# Learned estimates of DFT results for real and hypothetical materials (not simulated directly)

a-Hf-La-Y-Al-O (cation ratio Hf:La:Y:Al = 45:32:13:10)
functional: ML-r2SCAN+rVV10
remark: a learned potential made the glass
tensile modulus: 112 GPa

amorphous Al41Zn34Ti14Te11 oxide
functional: ML-r2SCAN+rVV10
remark: a learned potential made the glass
tensile modulus: 104 GPa

a-Zr-Bi-O (cation ratio Zr:Bi = 66:34)
functional: ML-r2SCAN+rVV10
remark: a learned potential made the glass
tensile modulus: 95 GPa

amorphous Nb-doped Lu2O3 (10 cation % Nb)
functional: ML-r2SCAN+rVV10
remark: a learned potential made the glass
tensile modulus: 119 GPa

a-Nb18.5Ta6.6Si6.3O55.6N13
functional: ML-r2SCAN+rVV10
remark: a learned potential made the glass
tensile modulus: 94 GPa

a-Hf-Zn-Si-O (cation ratio Hf:Zn:Si = 62:30:8)
functional: ML-r2SCAN+rVV10
remark: a learned potential made the glass
tensile modulus: 127 GPa

a-Si20.9Ta15.1O32.6N31.3
functional: ML-r2SCAN+rVV10
remark: a learned potential made the glass
tensile modulus: 136 GPa

cobalt-nickel-boron amorphous alloy (66 at.% Co, 8 at.% Ni and 26 at.% B)
functional: ML-DFT-r2SCAN
remark: a learned potential made the glass; the modulus is about 15% above a fully relaxed glass's
tensile modulus: 187 GPa